Within ML-r2SCAN shifted to the HSE06 gap, CaPd3Ti4O12 (Im-3) is found to have a direct optical absorption coefficient α at λ = 589 nm of 0 per μm.
tetragonal NbV2Mn3 (P4/mmm) was studied in ML-r²SCAN, where its cohesive energy with SOC equals 4.4 eV per atom.
Within ML-r2SCAN with HSE06 band edges, selenium replacing arsenic (Se_As) in tetragonal BeSnAs2 (I-42d) (at the defect's most favorable μ limit) (remark: further charges may be stable) is found to have an E_f(q = +1, E_F = E_VBM) of 0.5 eV.
Within ML-r²SCAN, monoclinic HfZr2CoSnRh (Cm) is found to have a width of the largest phonon bandgap of 0 cm⁻¹.
Within ML-r2SCAN+rVV10, NbB2(0001) [P6/mmm] covered by Ti2GaN(0001) [P6_3/mmc] is found to have a contact potential of -0.8 eV.
monoclinic CsO2F8 (C2/m) was studied in ML-r2SCAN shifted to the HSE06 gap, where its E_onset (direct absorption, α = 10/μm) equals 2.8 eV.
Within ML-r2SCAN+rVV10 with HSE06 band edges, C(111) [Fd-3m] deposited on KNbO3(010) [Amm2] is found to have a conduction band offset E_c(C) − E_c(KNbO3) of 3.7 eV.
orthorhombic Ba2PdAuZn4 (Amm2) was studied in ML-r²SCAN, where its ε′(633 nm) equals -8.